Estimated by a model fitted to DFT

We ran ML-HSE06 on a C_Cu substitution next to a Ta atom occupying a Cu site in Cu2O (space group Pn-3m) and found that its binding energy (Fermi level at the conduction band's bottom) is 0.78 eV.

When the Sn_Si-C_i complex in 4H-SiC (space group P63mc) is calculated with estimated HSE06, the binding energy (Fermi level at the conduction band's bottom) is -0.05 eV.

We ran estimated HSE06 on the C_Al-Re_Al complex in alpha-Al2O3 (space group R-3c) and found that its pair binding energy (C_Al(+1) + Re_Al(+2) → C_Al–Re_Al(+3)) is 0.47 eV.

When substitutional La on the Hf sublattice next to an extra, interstitial N atom in monoclinic HfO2 (space group P21/c) is calculated with ML-HSE06, the binding energy (positive if they attract) (Fermi level at the host's own trapped hole's level) is 0.45 eV.

We ran ML-HSE06 on a nearest-neighbor pair of iodine at a phosphorus site and hafnium in place of one indium atom in zinc-blende InP and found that its reaction energy gain for Hf_In(+1) + I_P(+2) → Hf_In–I_P(+3) is -0.7 eV.

We ran surrogate HSE06 on the first-neighbour pair formed by the Ag-on-Ge substitution and a vacant Ge site in alpha-quartz GeO2 (space group P3121) and found that its binding energy (positive if they attract) (Ag_Ge(-3) + v_Ge(0) → Ag_Ge–v_Ge(-3)) is 1.86 eV.

When Lu substituting for Ga as a nearest neighbour of Li occupying one Ga site in wurtzite GaN (space group P63mc) is calculated with ML-predicted HSE06, the fixed-charge binding energy (q = +1) is 0.35 eV.

We ran ML-estimated HSE06 on the O_N substitutional defect with the Mn_Al substitutional defect as its nearest neighbour in wurtzite AlN and found that its binding energy (positive if they attract) (Mn_Al(-1) + O_N(-1) → Mn_Al–O_N(-2)) is 0.43 eV.